Machine-learning estimates, not calculations

{"formula": "zinc-blende ZnSe", "sg": "F4̄3m, no. 216", "case": "Ag interstitial migration, q = +2", "xc": "estimated HSE06", "migration barrier [eV]": 0.37}
{"formula": "polar orthorhombic HfO₂", "sg": "Pca2₁, no. 29", "case": "In interstitial migration, q = +3", "xc": "ML-estimated HSE06", "migration barrier [eV]": 2.23}
{"formula": "zircon-type ZrSiO₄", "sg": "I4₁/amd, no. 141", "case": "Pd interstitial migration, q = 0", "xc": "ML-HSE06", "migration barrier [eV]": 0.12}
{"formula": "monoclinic ZrO₂", "sg": "P2₁/c, no. 14", "case": "Sn interstitial migration, q = +2", "xc": "ML-r2SCAN", "migration barrier [eV]": 2.41}
{"formula": "4H-SiC", "sg": "P6₃mc, no. 186", "case": "migration of the W(C)–V(C) pair, q = -2", "xc": "ML-HSE06", "migration barrier [eV]": 4.11}
{"formula": "zinc-blende CdTe", "sg": "F4̄3m, no. 216", "case": "Co interstitial migration, q = +1", "xc": "ML-HSE06", "migration barrier [eV]": 0.55}
{"formula": "hexagonal La₂O₃", "sg": "P3̄m1, no. 164", "case": "Bi interstitial migration, q = +1", "xc": "ML-predicted HSE06", "migration barrier [eV]": 0.76}
{"formula": "GaAs", "sg": "F-43m", "case": "W migration by the interstitial mechanism, zinc-blende, charge +1", "xc": "ML-predicted r2SCAN", "migration barrier [eV]": 1.13}
{"formula": "ordered crystalline InGaZnO₄", "sg": "P2/m, no. 10", "case": "Ta interstitial migration, q = +2", "xc": "ML-predicted r2SCAN", "migration barrier [eV]": 1.1}
{"formula": "zinc-blende AlAs", "sg": "F4̄3m, no. 216", "case": "Br interstitial migration, q = +1", "xc": "estimated HSE06", "migration barrier [eV]": 1.39}
{"formula": "CoSi2", "sg": "Fm-3m", "case": "W migration by the vacancy mechanism, fluorite-type, on Si's site, paired with a vacancy of Si", "xc": "ML-r2SCAN", "migration barrier [eV]": 2.35}
{"formula": "LaAlO3", "sg": "R-3c", "case": "Be migration by the interstitial mechanism, rhombohedral, charge +2", "xc": "surrogate HSE06", "migration barrier [eV]": 1.44}